The (Pt_S + S_Pt) defect complex in PtSiS (P2₁3, cubic) (charge: 0) was studied in ML-r²SCAN+rVV10, where its energy to exchange two nearby atoms equals 4.23 eV.
Within ML-r2SCAN meta-GGA, the (Sn_Zr + Zr_Sn) defect complex in SnZr₃O₈ (P1, triclinic) (charge: 0) is found to have an energy to exchange two nearby atoms of 0.02 eV.
The (Sr_Sn + Sn_Sr) defect complex in Sr₅Al₂Sn₅ (C2/m, monoclinic) (charge: 0) was studied in ML-r2SCAN meta-GGA, where its energy to exchange two nearby atoms equals 1.98 eV.
Within ML-r2SCAN meta-GGA, the (Co_Si + Si_Co) defect complex in NbCoSi (Pnma, orthorhombic) (charge: 0) is found to have an energy to exchange two nearby atoms of 3.01 eV.
The (Cu_Pt + Pt_Cu) defect complex in Ba₃Y₂Cu₂PtO₁₀ (C2/m, monoclinic) (charge: 0) was studied in ML-r2SCAN meta-GGA, where its energy to exchange two nearby atoms equals 1.27 eV.
The (Mo_Ge + Ge_Mo) defect complex in Ge₃Mo₂C₃O₁₆ (R3, rhombohedral) (charge: 0) was studied in ML-r2SCAN meta-GGA, where its energy to exchange two nearby atoms equals 1.45 eV.
Within ML-r2SCAN meta-GGA, the (Pm_Zr + Zr_Pm) defect complex in PmZr₂Rh (Cmcm, orthorhombic) (charge: 0) is found to have an energy to exchange two nearby atoms of 0.67 eV.
Within ML-r2SCAN meta-GGA, the (Cu_Ga + Ga_Cu) defect complex in Cu₃GaS₄ (I4̄2m, tetragonal) (charge: 0) is found to have an energy to exchange two nearby atoms of 0.48 eV.
Within ML-r2SCAN meta-GGA, the (Sc_Ga + Ga_Sc) defect complex in ScGa₁₂ (I4/mmm, tetragonal) (charge: 0) is found to have an energy to exchange two nearby atoms of 1.26 eV.
The (Co_Nb + Nb_Co) defect complex in Ba₂CoNbO₆ (Fm3̄m, cubic) (charge: 0) was studied in ML-r2SCAN meta-GGA, where its energy to exchange two nearby atoms equals 1.60 eV.
Within ML-r2SCAN meta-GGA, the (Li_Ce + Ce_Li) defect complex in Li₂CeHf₃S₉ (P2₁/c, monoclinic) (charge: 0) is found to have an energy to exchange two nearby atoms of 1.18 eV.
Fe and As on each other's sites in FeCo2As (I-4) (charge: 0) was studied in ML-r2SCAN meta-GGA, where its energy to exchange two nearby atoms equals 1.34 eV.